Estimates, from a fitted model

Columns: ML-estimated fundamental gap [eV]; ML-estimated Debye temperature [K]; ML-estimated melting point [K]; ML-estimated modulus of rigidity [GPa]; ML-estimated bulk modulus [GPa]
AgRhGeS$_4$, 1.36, 269, 1200, 29, 79
SnIr$_2$O$_5$, 1.58, 355, 1800, 73, 222
K2Si(AuS2)2, 3.06, 156, 1000, 9, 19.5
BaBi$_{0.04}$Sb$_{0.96}$Te$_3$, 0.56, 163, 1000, 16, 29.0
Fe$_{2.85}$Pt$_{0.15}$O$_4$, 1.59, 526, 1600, 66, 196
CsLaMnTe₃, 1.77, 136, 1300, 10, 18.0
CdSnAs$_{1.84}$Sb$_{0.16}$, 0.25, 226, 900, 24, 58
Ru$_{0.9}$Ta$_{0.1}$P$_3$GeS$_{11}$, 1.85, 234, 860, 12, 18.5
Ba2B1.96Sc0.04O5, 5.44, 318, 1600, 26, 63
tetragonal Sc$_{0.2}$Mn$_{0.8}$S (P4/nmm), 1.80, 337, 1600, 34, 67
orthorhombic TaCuNO$_2$ (Pnma), 1.63, 391, 1600, 77, 166
Ca2CN2Br, 4.43, 310, 1300, 22, 49.6
BaO$_4$In$_2$B$_4$, 2.17, 363, 1400, 47, 73
LaSe$_{0.28}$S$_{1.72}$, 2.09, 293, 1700, 36, 70
Tl$_9$GdS$_{0.08}$Te$_{5.92}$, 0.51, 120, 930, 14, 30.0
Cs$_2$SnI$_3$Cl$_3$, 1.96, 110, 710, 5.3, 10.4